Calculated results with some random noise added

A lanthanum atom occupying a hafnium lattice site neighboring a tantalum atom occupying a hafnium lattice site in monoclinic hafnium(IV) oxide was studied in approximate hybrid DFT (HSE06) (remark: the host may rearrange around La_Hf–Ta_Hf(+2); the host may rearrange around La_Hf(+1)), where its complex binding energy for (La(Hf)-Ta(Hf)) (q = +2) from La(Hf) (q = +1) + Ta(Hf) (q = +1) (energy cost of separating the pair) equals 0.45 eV.